All values below are estimates from a machine-learned model of what the named method would give, not calculations or measurements. Some random noise has been added.

Applied to Mg-terminated cubic perovskite-type KMgF$_3$(001) coated with Al(001), with a sheet density of 6.4e14 O atoms per cm² at the boundary (remark: this method failed a lab check: a work of adhesion's change between two substrates), ML-predicted r2SCAN+rVV10 gives the relaxed separation energy per unit area as about 0.6 J m-2.
The ML-predicted DFT (r2SCAN) functional places the relaxed work of adhesion for the Cd(0001)/HfO$_2$(110) (polar orthorhombic hafnia type) interface with F at a coverage of 3/4 ML (remark: not checked against measurements) at 1.90 J m-2.
At the ML-predicted r2SCAN+rVV10 level, the relaxed work of separation for the Ag(111)/SrO-terminated cubic perovskite-type SrTiO$_3$(001) interface with an amount of C equivalent to 0.42 ML (remark: this method failed a lab check: a work of adhesion's change between two substrates) is about 1.5 J m-2.
According to ML-predicted DFT (r2SCAN), the work of separation (relaxed, with the impurity staying on whichever surface gives the lower energy) for an overlayer of Nb(110) on Ru-terminated caesium chloride-type RuSi(111) with 0.20 ML of Cl at the buried interface (remark: not checked against measurements) equals 2.3 J m-2.
In the ML-predicted r2SCAN+rVV10 description of NiAl(110) bonded to fluorite-type CoSi$_2$(111) with 5.1 O atoms per square nanometre in between (remark: this method has passed no lab check, and failed one on pairs that react), the interfacial work of separation is 2.1 J m-2.
Entry for a layer of Pt(111) on a substrate of scheelite-type SrMoO$_4$(001) with 3.4e14 atoms/cm² of Si sandwiched between them (remark: not checked against measurements): ML-predicted DFT (r2SCAN) relaxed work of separation = 0.91 J m-2.
The ML-predicted DFT (r2SCAN) result for the impurity-modified work of separation of the Os(0001)/B-terminated aluminium diboride-type NbB$_2$(0001) interface with B impurities at 6.9e14 cm⁻² (remark: not checked against measurements) is 2.70 J m-2.
For a system consisting of the Pd(111)/orthorhombic perovskite-type SrSnO$_3$(001) boundary decorated with an amount of N equivalent to 0.14 ML (remark: this method failed a lab check: a work of adhesion's change between two substrates), the ML-predicted r2SCAN+rVV10 relaxed work of separation (impurity left on the energetically preferred surface) is 1.3 J m-2.
